Surrogate-model predictions

Calculations on the HoCr₂O₅(112) surface (space group No. 14) with ML-r2SCAN+U (remark: 4f levels left out) yield an ionization potential of 5.36 eV.
Calculations on K2YAgSe3S (space group Cmm2) (temperature: 300) with ML-r2SCAN+rVV10 yield a mean lattice thermal conductivity with one isotope of each element at 300 K by the Boltzmann equation in r2SCAN of 0.98 W/(m K).